Estimated by a model fitted to DFT

| Compound | Theory | Remark | Work of separation W<sub>sep</sub> [J m⁻²] |
|---|---|---|---|
| PtGe(001) deposited on CaHBr(001) | ML-r2SCAN+rVV10 | this method failed a lab check: work of separation | 0.23 |